## C10H5Ag2N3O4 (Cc)
ML-HSE06 results
estimated band gap: 3.04 eV

## CaGeSi (P213)
ML-r2SCAN results
modulus of rigidity: 23.8 GPa

## SbTa3O9 (P6322)
ML-HSE06, on the structure from r2SCANh results
high-frequency dielectric constant (HSE06): 5.01

## W3NP (Cmcm), (130) surface
an ML model of the study of adsorption in HSE06 (starting from r2SCAN's structures) results
energy of oxygen adsorption with the Heyd–Scuseria–Ernzerhof (HSE06) functional: -0.85 eV

## MgPt3O6 (Cmmm)
ML-r2SCAN results
static dielectric constant ε_0: 14.4

## hexagonal CdS(10-10)/YVO4(110) interface, lattice match 2
ML-r2SCAN+rVV10 with HSE06 band edges results
valence band offset (CdS relative to YVO4): 2.54 eV

## Pbam Ti9Se2(010) on R-3c Ga2O3(01-12)
ML-r2SCAN+rVV10 with HSE06 band edges results
remark: this method failed a lab check
electron Schottky barrier: 0.49 eV

## InGaAsP (R3m)
ML-r2SCAN+rVV10 results
modulus of rigidity: 38.3 GPa

## CdCsAsSiTe2 (P2221)
ML-HSE06+D3 results
E_f: -0.51 eV/atom

## Ti–B glass (66 at.% Ti and 34 at.% B)
ML-r2SCAN results
remark: a learned potential made the glass
mass per unit volume: 4.49 g/cm³

## Ga2PtAg2S6 (C2/m), Ga_Pt + Pt_Ga antisite pair, charge: 0
ML-r2SCAN results
E_f (close antisite pair): 0.44 eV

## Ag2MgGePo4(100) surface (I-4)
ML-r2SCAN results
work function Φ: 4.72 eV

## NbSrO3 (Pm-3m), migration of the O interstitial, path: the easiest
ML-r2SCAN on a learned potential's paths results
E_mig: 0.58 eV

## amorphous germanium-silicon-sulfur (20 at.% Ge, 10 at.% Si and 70 at.% S)
ML-r2SCAN+D3 results
remark: a learned potential made the glass
estimated E_g (without band tails): 2.50 eV

## HgAg2GeSeS3 (Cm), Pd at the Se position
ML-HSE06 results
remark: further charges may be stable
transition level ε(0/+) measured from the VBM: 0.30 eV

## Ga2La2Sr6Si13 (C2/m)
ML-r2SCAN, quasi-harmonic to first order results
mean linear thermal expansion coefficient at 300 K from r2SCAN: 13.0 10⁻⁶/K

## InMg2AgS4 (I-42m), F at the S position, Δμ at the growth limit of lowest defect ΔH_f
ML-r2SCAN with HSE06 band edges results
remark: further charges may be stable
formation energy (E_F = E_g/2): 1.56 eV

## Nb8ZrHfO8F8 (Cm), temperature: 300
ML-r2SCAN results
isotopically pure average lattice thermal conductivity at 300 K (r2SCAN, BTE): 9.3 W/m·K

## amorphous Sn50W37Hf13 oxide
ML-r2SCAN+rVV10 results
remark: a learned potential made the glass
mass per unit volume: 6.59 g/cm³

## Lu2HgSiO6 (P-1)
ML-r2SCAN+rVV10 results
estimated band gap: 2.68 eV

## NbSmN2 (Pnma)
ML-r2SCAN results
bulk modulus K: 214 GPa

## TaTlS3 (Pnma), Br at the S position
ML-r2SCAN with HSE06 band edges results
remark: further charges may be stable
transition level ε(0/+) measured from the VBM: 1.06 eV

## amorphous Si70Ta16Ti14 oxide
an ML model of a learned potential results
density (d): 3.08 g/cm³

## Hg2PBrCl(001) surface (C2/m)
ML-r2SCAN+rVV10 results
ionization potential (IP): 6.54 eV

## amorphous CaGeO4 on 4H-SiC
ML-r2SCAN with hybrid band edges results
remark: a learned potential made the glass; this method failed a lab check
conduction band offset (CaGeO4 relative to 4H-SiC): 0.21 eV

## Fe5Si6As4S14 (P-3m1)
ML-r2SCAN+rVV10 results
modulus of rigidity: 23.5 GPa

## Fe4Sc2CsFr2Sb3O18 (R-3)
ML-HSE06 results
electronic dielectric constant: 3.46

## PdKRbH2 (I4mm)
ML-r2SCAN results
static dielectric constant ε_0: 9.5

## CrY4OS6(110) surface (Pmn21), from the bulk band edges
ML-r2SCAN results
ionization potential (IP): 4.42 eV

## Pd(110)/monolayer Bi2Se3 contact
ML-r2SCAN+rVV10 with HSE06 band edges results
remark: this method failed a lab check
electron Schottky barrier: -0.43 eV

## ZrNi on GaN(0001)
ML-r2SCAN with HSE06 band edges results
remark: this method failed a lab check
electron Schottky barrier: 0.68 eV

## NbTa9O25 (I-4)
ML-HSE06 results
electronic dielectric constant: 4.34